Surrogate-model predictions for real and hypothetical materials (not simulated directly)

Q: What does ML-r2SCAN give for Mg3K4F10 [I4/mmm, No. 139]?
A: The effective mass of electrons is 0.58 mₑ.

Q: What does ML-r2SCAN give for MnBaLi3N3 [R-3, No. 148]?
A: The effective mass of electrons is 3.1 mₑ.

Q: What does ML-r²SCAN+rVV10 give for PuSr2Br6 [C2/m, No. 12]?
A: The effective mass of electrons is 2.03 mₑ.

Task: estimate the ML-r²SCAN+rVV10 result for C26H28O4 [P-1, No. 2].
Answer: effective mass of electrons 6.6 mₑ

Q: What does ML-r2SCAN give for ZrLuO4 [P213, No. 198]?
A: The effective mass of electrons is 12.8 mₑ.

Task: estimate the ML-r2SCAN result for Li7Ta7Bi2Se24 [Imma].
Answer: effective mass of electrons 0.80 mₑ

Task: estimate the ML-r²SCAN+rVV10 result for CdTlRbSe3 [Cmcm, No. 63].
Answer: effective mass of electrons 0.199 mₑ

Task: estimate the ML-r²SCAN+U result for VRb2KO4 [I-42m, No. 121].
Answer: effective mass of electrons 1.65 mₑ

Q: What does ML-r²SCAN+rVV10 give for GaMg2CuS4 [Pmn21, No. 31]?
A: The effective mass of electrons is 0.254 mₑ.

Task: estimate the ML-r2SCAN result for mercurous molybdate [P2/c, No. 13].
Answer: effective mass of electrons 0.76 mₑ

Q: What does ML-r²SCAN+U give for Sr2PVO6 [C2/m, No. 12]?
A: The effective mass of electrons is 4.1 mₑ.

Task: estimate the ML-r²SCAN+rVV10 result for KInBr2 [R3m].
Answer: effective mass of electrons 0.58 mₑ

Q: What does ML-r²SCAN+rVV10 give for C2H6Te2 [C2/c, No. 15]?
A: The effective mass of electrons is 0.54 mₑ.

Q: What does ML-r²SCAN+rVV10 give for CsAuSe2 [P4/mbm]?
A: The effective mass of electrons is 0.77 mₑ.

Q: What does ML-r²SCAN+U give for Ca3Cu2NiP4O16 [P21, No. 4]?
A: The effective mass of electrons is 15.1 mₑ.

Task: estimate the ML-r²SCAN+rVV10 result for cadmium iodide [R-3m, No. 166].
Answer: effective mass of electrons 0.48 mₑ

Q: What does ML-r2SCAN give for Cd3Sn3Ge4Pb2O18 [C2/c, No. 15]?
A: The effective mass of electrons is 0.90 mₑ.

Q: What does ML-r2SCAN give for Ti3Si8MoO24 [P42/mnm, No. 136]?
A: The effective mass of electrons is 17.7 mₑ.

Q: What does ML-r²SCAN+rVV10 give for TiNa3Se3 [Pc, No. 7]?
A: The effective mass of electrons is 5.0 mₑ.

Task: estimate the ML-r²SCAN+U result for Zr2MoBa3O9 [C2/m, No. 12].
Answer: effective mass of electrons 0.73 mₑ

Task: estimate the ML-r2SCAN result for sodium metavanadate [P4/mbm, No. 127].
Answer: effective mass of electrons 1.93 mₑ

Task: estimate the ML-r²SCAN+U result for V6Mg4As2P6O31 [P21/m, No. 11].
Answer: effective mass of electrons 17.6 mₑ

Q: What does ML-r²SCAN+rVV10 give for K10CsFrI12 [Cmc21, No. 36]?
A: The effective mass of electrons is 0.37 mₑ.

Q: What does ML-r2SCAN give for Sn6NbTa2O15 [Imm2, No. 44]?
A: The effective mass of electrons is 1.61 mₑ.